# Surrogate-model predictions for known or invented materials

We ran ML-r2SCAN+rVV10 on amorphous Sn$_{0.66}$Ga$_{0.22}$Zn$_{0.12}$O$_{1.77}$ (remark: a learned potential made the glass) and found that its Young's modulus is 127 GPa.
When Nb$_{2}$Se/Ge(110) is calculated with ML-r2SCAN with HSE06 band edges (remark: this method failed a lab check), the electron barrier is 0.58 eV.
When Na$_{3}$Ba$_{2}$NbS$_{6}$ [C2/m, #12] is calculated with ML-r2SCAN, the electron effective mass is 1.29 m_e.
When LaCo$_{4}$As$_{3}$P$_{9}$ [I4/mmm, #139] is calculated with ML-r2SCAN, the resistivity at 300 K is 51 μΩ cm.
We ran ML-r2SCAN+rVV10 on trigonal La$_{2}$O$_{2}$Se(0001) covered by rutile IrO$_{2}$(110) (remark: this method failed a lab check) and found that its work of separation is 1.76 J/m².
We ran ML-r2SCAN+rVV10 on MnO in bilayer form (remark: this method failed a lab check) and found that its work of separation is 0.434 J/m².
We ran ML-r2SCAN with HSE06 band edges on H at an interstitial site in CaS$_{2}$ [I4cm, #108] (under the most favorable growth conditions for the defect) (remark: further charges may be stable) and found that its formation energy with Fermi level in mid gap is 1.18 eV.
When arsenene monolayer in contact with PdBi$_{2}$ is calculated with ML-r2SCAN+rVV10 with HSE06 band edges (remark: this method failed a lab check), the electron barrier is 0.50 eV.
We ran ML-r2SCAN+rVV10 with HSE06 band edges on trigonal HfSe$_{2}$(0001) on a monoclinic Pb$_{2}$O$_{3}$(10$\bar{1}$) substrate and found that its valence offset (film less substrate) is 0.73 eV.
When LuZr$_{26}$O$_{54}$(111) [Fm$\bar{3}$m, #225] is calculated with ML-r2SCAN, the work function is 6.20 eV.
We ran ML-r2SCAN on O2Pd [P4/nmm] and found that its formation energy is -0.36 eV/atom.
When Na$_{8}$Zn$_{2}$SnGe$_{2}$P$_{8}$(12$\bar{3}$) [P2, #3] is calculated with ML-r2SCAN, the ionization potential is 3.73 eV.
We ran an ML model of the study of a defect (r2SCAN+rVV10, against HSE06's band edges) on interstitial Zn in Mg2CdSeS2 [Cmc21] (remark: further charges may be stable) and found that its defect's formation energy in mid-gap, under the growth that favours it is 1.41 eV.
We ran ML-r2SCAN on Ca3Rh2Zn [Pnna] and found that its predicted band gap is 0.00 eV.
We ran ML-r2SCAN on Y$_{3}$NbO$_{7}$ [Cm, #8] and found that its predicted band gap is 3.46 eV.
We ran ML-r2SCAN on Mg$_{4}$Mn$_{4}$Al$_{2}$Pd$_{2}$Rh$_{3}$(10$\bar{1}$1) [P$\bar{6}$2m, #189] and found that its work function is 3.79 eV.
We ran ML-r2SCAN on Li$_{2}$In$_{2}$Mo$_{3}$TeO$_{16}$ [P2, #3] and found that its electronic permittivity by r2SCAN is 4.48.
We ran ML-r2SCAN on LaLuInIO8 [Cmmm] and found that its hole mass is 2.76 m_e.
We ran ML-HSE06 + spin-orbit coupling on the interface of AlAs$_{0.5}$Sb$_{0.5}$ with In$_{0.5625}$Ga$_{0.4375}$P$_{0.375}$Sb$_{0.625}$, (110) orientation, at the in-plane lattice constant of InAs (remark: this method failed a lab check) and found that its hole barrier from the first layer into the second is -0.39 eV.
We ran ML-r2SCAN on La$_{4}$Sc$_{2}$Ga$_{9}$Rh$_{3}$ [Fmmm, #69] and found that its plasma frequency is 2.52 eV.
When a neutral Mn vacancy in Ti$_{3}$Mn$_{4}$P$_{4}$ [Immm, #71] (Mn-rich) is calculated with ML-r2SCAN, the formation energy is 0.55 eV.
When P-62m TaN(10-10) on P63/mmc MnTe(10-12), fit 2 is calculated with ML-r2SCAN+rVV10 with HSE06 band edges (remark: this method failed a lab check), the electron barrier is 0.67 eV.
When Mo$_{10}$Ru$_{15}$Ir$_{14}$In$_{21}$ [C2/m, #12] is calculated with ML-r2SCAN, the predicted band gap is 0.00 eV.
We ran ML-r2SCAN with HSE06's shift on amorphous Ta72Hf17Sr9Sc2 oxide (remark: a learned potential made the glass; this method failed a lab check) and found that its predicted Tauc gap is 4.77 eV.